ML estimates for materials that may not exist (not first-principles results)

[ML-r2SCAN] Sr₃PrZn₃ (#63): width of hyperbolic range = 0.000 eV
[ML-r2SCAN] RhH (#187): width of hyperbolic range = 0.000 eV
[ML-r2SCAN] RhAu₂Cu₈ (#12): width of hyperbolic range = 0.000 eV
[ML-r2SCAN] Pd₄Zn₅Cu (#123): width of hyperbolic range = 0.000 eV
[ML-r2SCAN] Cd₂NbRh₅Si₂ (#127): width of hyperbolic range = 0.000 eV
[ML-r2SCAN] Sc3AuZn2 (P4/mmm): width of hyperbolic range = 0.000 eV
[ML-r2SCAN] Mg₂Ag₈Ta (#107): width of hyperbolic range = 0.000 eV
[ML-r2SCAN] ScNb₂Al₄Ni₁₂Au₂ (#139): width of hyperbolic range = 0.000 eV
[ML-r2SCAN] Mg₆Rh₂Ag (#164): width of hyperbolic range = 0.000 eV
[ML-r2SCAN] Np3Sc3CuTe5 (P42/mmc): width of hyperbolic range = 0.000 eV
[ML-r2SCAN] ErNb6Se8 (P-31m): width of hyperbolic range = 0.124 eV
[ML-r2SCAN] TiZnAs (#139): width of hyperbolic range = 0.000 eV
[ML-r2SCAN] Ni₅BeB₂ (#140): width of hyperbolic range = 0.000 eV
[ML-r2SCAN] Hf₄RuPd (#65): width of hyperbolic range = 0.000 eV
[ML-r2SCAN] CaMg₁₁Si (#12): width of hyperbolic range = 0.000 eV
[ML-r2SCAN] As₃Rh₇P₄ (#12): width of hyperbolic range = 0.000 eV
[ML-r2SCAN] Sr3Al12FeCu9 (Pma2): width of hyperbolic range = 0.000 eV
[ML-r2SCAN] Au₂PdAl₇ (#99): width of hyperbolic range = 0.000 eV
[ML-r2SCAN] Ba2Zn3AgIn4 (P-4m2): width of hyperbolic range = 0.000 eV
[ML-r2SCAN] Cu₆Ga₅Ge (#10): width of hyperbolic range = 0.000 eV
[ML-r2SCAN] Ca₂TaPt₄B₃ (#115): width of hyperbolic range = 0.000 eV
[ML-r2SCAN] NbNiZn (#189): width of hyperbolic range = 0.000 eV
[ML-r2SCAN+rVV10] Tl₂GeTe₅ (#127): width of hyperbolic range = 0.000 eV
[ML-r2SCAN] Ba₆IrGa (#6): width of hyperbolic range = 0.000 eV
[ML-r2SCAN] LaPdAl₃ (#11): width of hyperbolic range = 0.000 eV
[ML-r2SCAN] BaMg₂PdAl (#123): width of hyperbolic range = 0.000 eV
[ML-r2SCAN] Ni₄ZnAl₅ (#123): width of hyperbolic range = 0.000 eV
[ML-r2SCAN+rVV10] Lu₂Ga₂InO₄Ru₂ (#139): width of hyperbolic range = 0.675 eV
[ML-r2SCAN+rVV10] BaPdCu (#187): width of hyperbolic range = 0.000 eV
[ML-r2SCAN] Ca₃Mg₂Sc₁₄Ti₆Sn₂ (#8): width of hyperbolic range = 0.000 eV
[ML-r2SCAN] Au3Ga2Al (Pmmn): width of hyperbolic range = 0.000 eV
[ML-r2SCAN] Sc₆Ge₂AsSe₃ (#12): width of hyperbolic range = 0.000 eV